| Compound | Symmetry | Theory | Remark | Result |
|---|---|---|---|---|
| Li3VO4 (lithium orthovanadate) | P-4m2, No. 115 | ML-DFT-HSE06 | - | ε_inf 2.90 |
| Sc2Ge2O7 (scandium pyrogermanate) | P4_32_12, No. 96 | ML-r2SCAN+rVV10 | - | formation energy from the elements -2.81 eV atom⁻¹ |
| In0.875Al0.125As/In0.25Al0.75As0.25Sb0.75 heterostructure, strained to GaSb (110) | - | ML-HSE06 + SOC | this method failed a lab check | conduction band offset (In0.25Al0.75As0.25Sb0.75 relative to In0.875Al0.125As) 1.28 eV |
| Ca2RuH4 | Cmcm, No. 63 | ML-DFT-r2SCAN | - | average LTC at 300 K excluding isotope scattering, from r2SCAN Boltzmann transport calculations 6.9 W/m·K |